Machine-learning estimates for possibly hypothetical materials (not calculations):

Calculations on amorphous SiO2/HfO2 with an oxide layer of 50% Nb and 50% P, at 3.6×10¹⁴ cations/cm² with ML-DFT-r2SCAN (remark: a learned potential made the glass; this method failed a lab check; the HfO2 is largely crystalline) yield a threshold shift of -0.383 V.
With ML-DFT-HSE06, we obtain for a (10-17) slab of strontium oxide (SrO) (space group No. 194) (from the bulk band edges) an ionization energy of 4.14 eV.
With ML-r²SCAN+rVV10, we obtain for a-Ga0.5Ca0.5O0.6N0.43 (remark: a learned potential made the glass) a formation energy of -1.84 eV/atom.
Calculations on FeCo2BiSb3O14 (space group Pm) with ML-r²SCAN+U yield a shear modulus of 85 GPa.
With ML-DFT-HSE06, we obtain for a-Si0.89Sc0.11O1.61N0.22 (remark: a learned potential made the glass) an estimated gap with tail states of 4.86 eV.
With ML-DFT-r2SCAN, we obtain for the ScAs–SiGe(110) interface an interface energy of 1.03 J/m².
Calculations on the InAlAs (31.25% In)–InAlP (68.75% In) heterointerface on GaAs(001) with ML-HSE06 with spin–orbit coupling (remark: this method failed a lab check) yield an electron barrier from the first layer into the second of 0.03 eV.
With ML-r²SCAN+rVV10, we obtain for a (110) slab of Ga2Ta3Li3Cs12Te18 (space group No. 15) a surface energy of 0.24 J/m2.
Calculations on RbI2O8 (space group No. 2) with ML-r²SCAN+rVV10 yield a formation energy of -0.36 eV/atom.
With ML-DFT-HSE06, we obtain for a (111) slab of aluminum nitride (AlN) (space group No. 225) (from the bulk band edges) an ionization energy of 5.58 eV.
With ML-r²SCAN+rVV10, we obtain for a-P60Fe20H11N9 (mass density 2.339 g cm⁻³) (remark: a learned potential made the glass) a Young's modulus of 119 GPa.
Calculations on a (001) slab of Ti4Mo3Ir intermetallic (space group No. 47) with an ML model of the study of adsorption in HSE06+D4 (starting from r²SCAN's structures) yield an adsorption energy of CO by HSE06+D4 of -3.35 eV.